Within ML-DFT-r2SCAN, monoclinic LaWN3 (space group P2_1/m, No. 11) is found to have a hole effective mass m_p* of 1.22 m₀. Within ML-DFT-r2SCAN, S in Cu at 750 K is found to have a Gibbs energy of GB segregation of -0.95 eV. Y10Zr8Co5Sn12Pd5 (space group Amm2) was studied in ML-DFT-r2SCAN, where its modulus of rigidity equals 56 GPa. BaSr2Pt2 (space group P4/mbm) was studied in ML-DFT-r2SCAN, where its plasma energy equals 1.65 eV.